Estimates from a network trained on simulations for materials that may not exist:

When a (011)-oriented surface of triclinic CaGa9Hg2 (space group P-1) is calculated with ML-r²SCAN, the workfunction is 4.02 eV.
When a (111)-oriented surface of tetragonal Co6NiW (space group P4/mmm) is calculated with ML-r²SCAN, the workfunction is 4.59 eV.
When a (001)-oriented surface of orthorhombic AgGa2InZn2 (space group Pmmn) is calculated with ML-r²SCAN, the workfunction is 4.17 eV.
When a (001)-oriented surface of orthorhombic Al6Tc (space group Cmcm) is calculated with ML-r²SCAN, the workfunction is 4.29 eV.